melt-quenched amorphous (Al2O3)0.52(SrO)0.4(K2O)0.08 by ML-r²SCAN (remark: a learned potential made the glass) => static k value 9
melt-quenched amorphous (CaO)0.59(La2O3)0.282(PbO)0.128 by ML-r²SCAN (remark: a learned potential made the glass) => static k value 21
melt-quenched amorphous Nb2O5–Bi2O3 (83 mol% Nb2O5, 17 mol% Bi2O3) by ML-r²SCAN (remark: a learned potential made the glass) => static k value 26
amorphous Si74Al26 oxynitride with 36% N by ML-r²SCAN (remark: a learned potential made the glass) => static k value 6.6
melt-quenched amorphous In27Ga24Sb17S32 (at.%) by ML-r²SCAN (remark: a learned potential made the glass) => static k value 24
melt-quenched amorphous (BaO)0.558(La2O3)0.212(HfO2)0.23 by ML-r²SCAN (remark: a learned potential made the glass) => static k value 19
melt-quenched amorphous Si0.86La0.14O0.46N0.98 by ML-r²SCAN (remark: a learned potential made the glass) => static k value 10
melt-quenched amorphous (TiO2)0.73(CaO)0.2(SrO)0.07 by ML-r²SCAN (remark: a learned potential made the glass) => static k value 24
amorphous Al62La18Si14Nb6 oxide by ML-r²SCAN (remark: a learned potential made the glass) => static k value 11
a-Zr-La-Si-Ta-O (cation ratio Zr:La:Si:Ta = 40:31:22:7) by ML-r²SCAN (remark: a learned potential made the glass) => static k value 19
melt-quenched amorphous Ge16P5Te56S23 (at.%) by ML-r²SCAN (remark: a learned potential made the glass) => static k value 20
melt-quenched amorphous Ge52Si25Se23 (at.%) by ML-r²SCAN (remark: a learned potential made the glass) => static k value 17
amorphous La68Si18Ti14 oxynitride with 43% N by ML-r²SCAN (remark: a learned potential made the glass) => static k value 25
melt-quenched amorphous Sn14Ge37Se49 (at.%) by ML-r²SCAN (remark: a learned potential made the glass) => static k value 27
melt-quenched amorphous B0.5Si0.5O0.63N0.74 by ML-r²SCAN (remark: a learned potential made the glass) => static k value 5.2
amorphous Ba38Se46Te16 by ML-r²SCAN (remark: a learned potential made the glass) => static k value 18
amorphous Zn42Si31Pt15Al12 oxide by ML-r²SCAN (remark: a learned potential made the glass) => static k value 9
amorphous Te61Pt34Ge5 oxide by ML-r²SCAN (remark: a learned potential made the glass) => static k value 18
melt-quenched amorphous (B2O3)0.557(La2O3)0.183(ZrO2)0.261 by ML-r²SCAN (remark: a learned potential made the glass) => static k value 11
melt-quenched amorphous (Ga2O3)0.282(ZnO)0.473(In2O3)0.183(Al2O3)0.061 by ML-r²SCAN (remark: a learned potential made the glass) => static k value 13
amorphous In35Ti35Te30 oxide by ML-r²SCAN (remark: a learned potential made the glass) => static k value 21
melt-quenched amorphous Ba0.5Si0.5O0.19N0.87 by ML-r²SCAN (remark: a learned potential made the glass) => static k value 14
amorphous Co56Al22Zr22 oxide by ML-r²SCAN (remark: a learned potential made the glass) => static k value 15
melt-quenched amorphous (Al2O3)0.582(Lu2O3)0.236(SiO2)0.182 by ML-r²SCAN (remark: a learned potential made the glass) => static k value 10
amorphous Ta29Y25Si25Hf21 oxide by ML-r²SCAN (remark: a learned potential made the glass) => static k value 14
melt-quenched amorphous (ZnO)0.59(SiO2)0.17(WO3)0.12(SnO2)0.12 by ML-r²SCAN (remark: a learned potential made the glass) => static k value 12
amorphous Co54Ni23La23 oxide by ML-r²SCAN (remark: a learned potential made the glass) => static k value 17
melt-quenched amorphous Si0.77Al0.23O1.67N0.14 by ML-r²SCAN (remark: a learned potential made the glass) => static k value 4.8
melt-quenched amorphous (SiO2)0.788(Y2O3)0.121(Al2O3)0.091 by ML-r²SCAN (remark: a learned potential made the glass) => static k value 6.7
amorphous Ni67W33 oxide by ML-r²SCAN (remark: a learned potential made the glass) => static k value 11
melt-quenched amorphous (SiO2)0.477(TiO2)0.386(Al2O3)0.136 by ML-r²SCAN (remark: a learned potential made the glass) => static k value 8
melt-quenched amorphous Ga2O3-In2O3-ZnO (molar ratio 81.1:7.5:11.3) by ML-r²SCAN (remark: a learned potential made the glass) => static k value 12